Approximate values from a learned model for real and hypothetical materials

formula  symmetry  case  functional  remark  result
LuV3O9  P21/m  V on Lu's site  ML-HSE06  further charges may be stable  transition level ε(0/−) measured from the VBM 3.0 eV
amorphous B$_2$O$_3$-Al$_2$O$_3$-SiO$_2$ (molar ratio 48.3:24.1:27.6)  -  -  ML-r2SCAN+rVV10  a learned potential made the glass  density 2.2 g cm⁻³
Cu2Te2S  C2/m  neutral Cu vacancy, Cu-rich  ML-r2SCAN+rVV10  -  energy of formation 0.3 eV
Ba$_2$BiMgSb (111)  Ibca  -  ML-r2SCAN  -  IP 3.3 eV
Au$_2$Bi/ZnS(001) metal-semiconductor junction  -  -  ML-r2SCAN  -  specific interfacial energy 0.6 J m⁻²
Ti4Ta2O13  C2/m  -  ML-r2SCAN  -  electronic contribution to the dielectric constant 5.7
Al$_2$CN  P$\bar{3}$m1  -  ML-r2SCAN  -  plasma energy ħω_p 4.0 eV
Ge$_3$O$_8$Pt  Immm  Dy at the Pt position  ML-HSE06  further charges may be stable; 4f levels left out  transition level ε(0/−) measured from the VBM 0.3 eV
amorphous Bi54Te46 oxide  -  -  ML-r2SCAN  a learned potential made the glass  static relative permittivity 26
Ba5SrAu5  C2/m  -  ML-r2SCAN  -  bulk modulus B 24 GPa
In$_{0.25}$Ga$_{0.75}$As$_{0.6875}$Sb$_{0.3125}$–Ga$_{0.3125}$Al$_{0.6875}$Sb heterointerface on InP(001)  -  -  ML-HSE06+SOC  this method failed a lab check  valence-band offset (In$_{0.25}$Ga$_{0.75}$As$_{0.6875}$Sb$_{0.3125}$ minus Al$_{0.6875}$Ga$_{0.3125}$Sb) -0.2 eV
amorphous Ge$_{41}$S$_{33}$Se$_{15}$Sb$_{11}$  -  -  ML-r2SCAN+D3  a learned potential made the glass  energy of formation (E$_{form}$) -0.1 eV atom⁻¹
MgV$_2$O$_6$(001)/InTaO$_4$(110) stack  -  -  ML-r2SCAN+rVV10  this method failed a lab check  work of separation W$_{sep}$ 1.3 J m⁻²
amorphous Ge$_{51}$S$_{22}$Te$_{17}$Se$_{10}$  -  -  ML-r2SCAN+rVV10  a learned potential made the glass  modulus of elasticity 33 GPa
amorphous Ir69Hf31 oxynitride with 50% N  -  -  ML-r2SCAN+rVV10  a learned potential made the glass  density 10.5 g cm⁻³
amorphous SnO$_2$-ZnO-GeO$_2$ (molar ratio 68:18:14)  -  -  ML-r2SCAN+rVV10  a learned potential made the glass  density 6.2 g cm⁻³
Ga$_{0.0625}$In$_{0.9375}$P–In$_{0.0625}$Al$_{0.125}$Ga$_{0.8125}$P$_{0.875}$Sb$_{0.125}$ heterointerface on Ge(110)  -  -  ML-HSE06+SOC  this method failed a lab check  conduction-band offset (In$_{0.0625}$Al$_{0.125}$Ga$_{0.8125}$P$_{0.875}$Sb$_{0.125}$ minus In$_{0.9375}$Ga$_{0.0625}$P) 0.4 eV
CrP$_2$S$_5$Se$_2$Tl  C2  -  ML-r2SCAN+rVV10  -  m$_h$ 2.0 m0
O$_{56}$OsS$_7$Te$_{16}$ (10$\bar{2}$)  Pm  from the bulk band edges  ML-HSE06  -  IP 6.9 eV
Be2SnGeP4  I-4  -  ML-r2SCAN  -  electronic contribution to the dielectric constant 10
Mg$_2$MoN$_8$Sc$_2$Ti$_3$ (10$\bar{1}$1)  R$\bar{3}$m  -  ML-r2SCAN  -  E$_{surf}$ 2.1 J m⁻²
BaNiO3(10-10) [P6_3/mmc] with a Zr2InN(0001) [P6_3/mmc] overlayer  -  -  ML-r2SCAN+rVV10  this method failed a lab check  work of separation W$_{sep}$ 4.6 J m⁻²
O$_4$ScTa  C2/m  -  ML-r2SCANh  -  electronic contribution to the dielectric constant 3.9
Pd(111) on ZrSi2(111) (C49 structure)  -  -  ML-r2SCAN+rVV10  this method failed a lab check  work of separation W$_{sep}$ 4.1 J m⁻²
K$_6$O$_9$TiZr$_2$  P2$_1$/c  -  ML-r2SCAN  -  estimated energy band gap 4.1 eV
NiPdSe$_4$ (111)  P2/m  -  ML-r2SCAN+rVV10  -  workfunction 5.4 eV
SrTi$_{0.5}$Sn$_{0.5}$O$_3$–Ag$_{0.5}$K$_{0.5}$TaO$_3$ heterointerface on KTaO$_3$(001)  -  -  an ML model of a dielectric-dependent hybrid+SOC  this method failed a lab check  valence-band offset (SrSn$_{0.5}$Ti$_{0.5}$O$_3$ minus K$_{0.5}$Ag$_{0.5}$TaO$_3$) -0.4 eV
Mg$_4$C$_2$HBr  R$\bar{3}$m  -  ML-r2SCAN  -  m$_h$ 2.0 m0
CuZn(110) on BaSO4(001) (baryte structure)  -  -  ML-r2SCAN+rVV10 with HSE06 band edges  -  Φ$_{Bn}$ 4.2 eV
BeAl$_2$O$_4$(100)/YI$_3$(0001) stack  -  -  ML-r2SCAN+rVV10 with HSE06 band edges  -  valence-band offset (BeAl$_2$O$_4$ minus YI$_3$) 0.1 eV
Fe$_2$GaNbO$_{12}$P$_2$  I$\bar{4}$  Ga on the Nb site, in the growth limit that most favours this defect  ML-r2SCAN with HSE06 band edges  further charges may be stable  ΔH$_f$ (E$_F$ = E$_{VBM}$ + E$_g$/2) 1.7 eV
AgCs$_2$F$_6$Rb  Fm$\bar{3}$m  -  ML-r2SCAN  -  formation energy -2.4 eV atom⁻¹